# A fitted model's guesses for known or invented materials

tetragonal Pt5GeSb (P4/mmm) by ML-r2SCAN → bulk modulus B 200 GPa
cubic Zn7Mg6Te4S9 (P4332) by ML-r2SCAN+rVV10 → m_e* 0.244 mₑ
Fm-3m Cu(110)/Pnma Sn2S3(001) by ML-r2SCAN+rVV10 with HSE06 band edges (remark: this method failed a lab check) → electron barrier height 0.47 eV
Rb2CdBr4 (P21/m) by ML-r2SCAN+rVV10, without spin-orbit coupling, over all directions → m_e* 0.43 mₑ